Cu10ZnFe4Sn5S20 (I-42m) (T/K = 300) was studied in ML-DFT (r2SCAN), where its isotopically pure lattice thermal conductivity equals 6.8 W/(m K).

Within ML-r²SCAN+rVV10, ZnTeSbAs (I212121) (T/K = 300) is found to have an isotopically pure lattice thermal conductivity of 4.2 W/(m K).

Within ML-DFT (r2SCAN), Sr2TaN3 (C2/c) (T/K = 300) is found to have an isotopically pure lattice thermal conductivity of 2.26 W/(m K).

Within ML-DFT (r2SCAN), NaInGe4 (Pnma) (temperature: 300) is found to have a mean lattice thermal conductivity with one isotope of each element at 300 K by the Boltzmann equation in r2SCAN of 1.30 W/(m K).

Li6Zr3Zn2CuF24 (Pc) (T/K = 300) was studied in ML-DFT (r2SCAN), where its isotopically pure lattice thermal conductivity equals 1.50 W/(m K).

Li3Cu2SbO6 (C2/m) (T/K = 300) was studied in ML-r²SCAN+U, where its isotopically pure lattice thermal conductivity equals 4.0 W/(m K).

Within ML-DFT (r2SCAN), Ca5Ta4O15 (P-3m1) is found to have a mean lattice thermal conductivity with one isotope of each element at 300 K by the Boltzmann equation in r2SCAN of 2.80 W/(m K).

AlAgSnGe2S8 (P1) was studied in ML-DFT (r2SCAN), where its mean lattice thermal conductivity with one isotope of each element at 300 K by the Boltzmann equation in r2SCAN equals 1.37 W/(m K).

Ba3ZnPtO6 (C2/c) (at 300 K) was studied in ML-DFT (r2SCAN), where its isotopically pure lattice thermal conductivity equals 2.21 W/(m K).

Within ML-DFT (r2SCAN), HfMoO5 (Pnma) is found to have a mean lattice thermal conductivity with one isotope of each element at 300 K by the Boltzmann equation in r2SCAN of 1.74 W/(m K).

NiSc3O6 (R-3) (at 300 K) was studied in ML-r²SCAN+U+rVV10, where its isotopically pure lattice thermal conductivity equals 12.2 W/(m K).

Fe3IrO6 (Ia-3) was studied in ML-DFT (r2SCAN), where its mean lattice thermal conductivity with one isotope of each element at 300 K by the Boltzmann equation in r2SCAN equals 10.1 W/(m K).

Li2CdGeSe4 (Pmn21) (T/K = 300) was studied in ML-DFT (r2SCAN), where its isotopically pure lattice thermal conductivity equals 3.4 W/(m K).

Within ML-DFT (r2SCAN), AgZn2GaS4 (Pmn21) (temperature: 300) is found to have a mean lattice thermal conductivity with one isotope of each element at 300 K by the Boltzmann equation in r2SCAN of 4.3 W/(m K).

Na2SO4 (sodium sulfate) (Cmcm) (T/K = 300) was studied in ML-DFT (r2SCAN), where its isotopically pure lattice thermal conductivity equals 1.72 W/(m K).

Within ML-r²SCAN+U, Ba4FeIr2O10 (Cmc21) (at 300 K) is found to have an isotopically pure lattice thermal conductivity of 1.75 W/(m K).

Ca4ZrN4 (P-1) (T/K = 300) was studied in ML-DFT (r2SCAN), where its isotopically pure lattice thermal conductivity equals 5.7 W/(m K).

Ca6Ge2Si (Immm) (T/K = 300) was studied in ML-DFT (r2SCAN), where its isotopically pure lattice thermal conductivity equals 2.78 W/(m K).

Within ML-DFT (r2SCAN), Sr2In2O5 (Ima2) (T/K = 300) is found to have an isotopically pure lattice thermal conductivity of 2.60 W/(m K).

Within ML-DFT (r2SCAN), K6CaUSe4O9 (P2) (temperature: 300) is found to have a mean lattice thermal conductivity with one isotope of each element at 300 K by the Boltzmann equation in r2SCAN of 0.67 W/(m K).

Within ML-DFT (r2SCAN), LaIn(NbO4)2 (I-4) (T/K = 300) is found to have an isotopically pure lattice thermal conductivity of 1.81 W/(m K).

Within ML-DFT (r2SCAN), Cs5SnSI5Br2 (I4/mmm) (temperature: 300) is found to have a mean lattice thermal conductivity with one isotope of each element at 300 K by the Boltzmann equation in r2SCAN of 0.271 W/(m K).

Within ML-DFT (r2SCAN), KNb(PO4)2 (R-3) (T/K = 300) is found to have an isotopically pure lattice thermal conductivity of 1.57 W/(m K).

LiHoSe2 (R-3m) (T/K = 300) was studied in ML-r²SCAN+rVV10, where its isotopically pure lattice thermal conductivity equals 2.65 W/(m K).

Rb2NaVO4 (P1) (T/K = 300) was studied in ML-DFT (r2SCAN), where its isotopically pure lattice thermal conductivity equals 0.73 W/(m K).

Within ML-r²SCAN+rVV10, CuBe2BS4 (I-42m) (temperature: 300) is found to have a mean lattice thermal conductivity with one isotope of each element at 300 K by the Boltzmann equation in r2SCAN of 25.0 W/(m K).

Sr3Al4O9 (P-1) (T/K = 300) was studied in ML-DFT (r2SCAN), where its isotopically pure lattice thermal conductivity equals 3.3 W/(m K).

Within ML-DFT (r2SCAN), Cs2Pt(CN)4Br2 (C2/c) (temperature: 300) is found to have a mean lattice thermal conductivity with one isotope of each element at 300 K by the Boltzmann equation in r2SCAN of 0.51 W/(m K).

Within ML-r²SCAN+rVV10, Ca3HgTe4 (P-43m) (T/K = 300) is found to have an isotopically pure lattice thermal conductivity of 0.79 W/(m K).

MgZn2Hg5Te6Se2 (P-3m1) (temperature: 300) was studied in ML-DFT (r2SCAN), where its mean lattice thermal conductivity with one isotope of each element at 300 K by the Boltzmann equation in r2SCAN equals 0.53 W/(m K).

LaCrO4Br (C2/m) was studied in ML-DFT (r2SCAN), where its mean lattice thermal conductivity with one isotope of each element at 300 K by the Boltzmann equation in r2SCAN equals 1.35 W/(m K).

NaLaMo2O8 (I-4) (temperature: 300) was studied in ML-DFT (r2SCAN), where its mean lattice thermal conductivity with one isotope of each element at 300 K by the Boltzmann equation in r2SCAN equals 2.05 W/(m K).